monolayer HfS2 contacted by As(0001) was studied in ML-r2SCAN+rVV10 with HSE06 band edges (remark: this method failed a lab check), where its electron barrier equals 0.24 eV.
Na6Ce2Am3UO16 [Cc] was studied in ML-r²SCAN, where its estimated band gap equals 0.41 eV.